GeGa3Te3 (space group P6_3/m), (12-30) surface by ML-r²SCAN+rVV10 => surface energy σ 0.4 J/m2